Surrogate-model predictions

Crystal & Method & Remark & Work of separation [J/m²] \\
\hline
cubic AuZn (110) deposited on tetragonal NbP (101) & ML-predicted r2SCAN+rVV10 & - & 2.4 \\
body-centered cubic Nb (110) deposited on orthorhombic Sr2PdO3 (101) & ML-predicted r2SCAN+rVV10 & this method failed a lab check: work of separation & 2.3 \\
L12 VRh3 (110) deposited on face-centered cubic Rh (110) & ML-predicted r2SCAN+rVV10 & - & 6.5 \\
Fm-3m YSe(100) on P63/mmc Ru(0001) & ML-predicted r2SCAN+rVV10 & - & 2.2 \\
P4/nmm WO3(001) on Fm-3m NaCl(100) & ML-predicted r2SCAN+rVV10 & - & 0.2 \\
tetragonal YB4 (001) deposited on α-W (100) & ML-predicted r2SCAN+rVV10 & - & 6 \\
cubic BaTe (100) deposited on cubic Ca3BiN (100) & ML-predicted r2SCAN+rVV10 & - & 0.8 \\
Fm-3m Pt(111) on Pm-3m NbIr3(100) & ML-predicted r2SCAN+rVV10 & - & 5.7 \\
rhombohedral RbErO2 (0001) deposited on hexagonal Al5C3N (0001) & ML-predicted r2SCAN+rVV10 & - & 0.3 \\
BaSO4 (100)/Pb (111) interface & ML-predicted r2SCAN+rVV10 & this method failed a lab check: a work of adhesion's change between two substrates & 0.4 \\
cubic Fe3O4 (111) deposited on D0a Cu3Al (100) & ML-predicted r2SCAN+rVV10 & - & 2.3 \\
body-centered cubic Li (110) deposited on monoclinic La2SiO5 (010) & ML-predicted r2SCAN+rVV10 & this method failed a lab check: work of separation & 1 \\